A fitted model's guesses for materials that may not exist (not first-principles results):

compound, space group, functional, mean imaginary part of the interband dielectric function from 800 to 2500 nm
trigonal Cu2NiAs6Pd4Rh8, P3m1, ML-r2SCAN, 38.1
cubic InAgCuCa, F-43m, ML-r2SCAN, 28.2
tetragonal Sn2Pd2Rh4B, I4/mmm, ML-r2SCAN, 39.0
monoclinic GaInAg6Ba2, C2/m, ML-r2SCAN, 40.0
trigonal YLa2Ca2, P-3m1, ML-r2SCAN, 40.2
tetragonal GaRh5Ba2Si2, P4/mbm, ML-r2SCAN, 28.3
tetragonal Rh4AuMg5, P4/mmm, ML-r2SCAN, 30.6
FrZr3S6, R-3, ML-r2SCAN, 0.3
Ta6VPd, I4/mmm, ML-r2SCAN, 59.2
tetragonal AlMn7N2, P4/mmm, ML-r2SCAN, 25.2
tetragonal Zn2MgSr3, P4/mmm, ML-r2SCAN, 23.1
cubic Pd6La12Te, Im-3, ML-r2SCAN, 43.6
monoclinic Ni4Ga2In2YLa, Pm, ML-r2SCAN, 31.8
monoclinic NiY4SSe2, P2/m, ML-r²SCAN+rVV10, 18.1
cubic Rh4PtMo3Zn12, F-43m, ML-r2SCAN, 42.7
monoclinic CoFeP2, P21/m, ML-r2SCAN, 14.6
Hf3Si, I4/mmm, ML-r2SCAN, 42.2
cubic YSb6Te4Se4, Fm-3m, ML-r²SCAN+rVV10, 31.4
cubic ZnAgPdMg, F-43m, ML-r2SCAN, 9.1
orthorhombic Mg3ScSi2, Pmc21, ML-r2SCAN, 27.8
orthorhombic Sc6CuSe4, Cmcm, ML-r2SCAN, 30.2
La7Y6Bi6As3, C2/m, ML-r²SCAN+rVV10, 16.2
tetragonal SnIn2Te5, I4/mcm, ML-r²SCAN+rVV10, 7.8
tetragonal Ag3Y2Sr, P4/mmm, ML-r2SCAN, 27.2